Estimates, from a fitted model

# ML-estimated band gap energy [electron volts]; ML-estimated dielectric constant; ML-estimated mean atomic volume [Å³]; ML-estimated bulk modulus B [GPa]; ML-estimated enthalpy of formation [eV atom⁻¹]
BrIn2NaSn3, 0.74 25.4 29.6 31 -0.39
Ga5NaS8, 3.40 9.5 21.9 38 -1.02
RbZnSbSe3, 1.75 12.4 29.8 20 -0.77
AuNaNd4O8, 2.61 17.4 14.62 120 -2.94
Ba4Bi6O13, 2.69 32.1 18.73 37 -1.93
monoclinic Br2H2O7Sr (No. 15), 5.16 7.1 13.74 33 -0.84
Al2GeS4, 2.83 15.0 21.4 35 -1.02
Ge2O7Rb6, 4.36 7.6 20.1 38 -1.95
GeLi4Se4, 2.57 8.3 21.7 29 -1.08
Dy0.86Nb0.14S3, 1.84 11.2 21.6 48 -1.45
AgBiSe3Sr, 0.90 37.3 26.8 43 -0.91
AsBaFSe, 1.63 13.5 24.6 37 -2.25
YbCe0.9Sm0.1S3, 1.40 19.7 23.0 78 -2.30
In1.8Cu0.2Se2.9, 1.24 12.4 27.5 35 -0.60
Eu2CuTe2S1.88W0.12O14, 2.35 10.5 13.68 59 -1.95
Fe0.85Mn0.15WN2, 0.98 22.5 9.98 260 -0.43